# Approximate values from a learned model

Compound  Symmetry  System  Method  Remark  Transition level above valence band (0/-1) [eV]
Y2ZnCdSe6  P63mc  Se vacancy  ML-hybrid DFT (HSE06)  further charges may be stable  1.20